Nb4FeCoSb2O16 in C2
functional: ML-r²SCAN+U
incompressibility: 132 GPa

MnVO₄ in No. 62
functional: ML-r²SCAN+U
static εr: 13

(110)-oriented Rb₂ZnSiTe₄ surface in No. 121
functional: ML-r²SCAN+rVV10
surface formation energy: 0.3 J/m2

Cr (110) contact to 1L SnSe₂
functional: ML-r²SCAN+rVV10 with HSE06 band edges
remark: this method failed a lab check
barrier height ΦBn: 0.5 eV

LaGa₂N₃ in No. 36
functional: ML-r²SCAN
hole mass: 1.4 mₑ

Pb₂ScUS₆ in No. 14, temperature: 300
functional: ML-r²SCAN
isotope-pure κph at room temperature, averaged over directions (BTE, r2SCAN): 1.0 W/mK

InVSe₃ in No. 11
functional: ML-r²SCAN+rVV10
E_form: -0.7 eV per atom

glassy 74.5In₂O₃·14.2Ga₂O₃·11.3SiO₂
functional: ML-r²SCAN+rVV10
remark: a learned potential made the glass
formation energy per atom (E_form): -1.9 eV per atom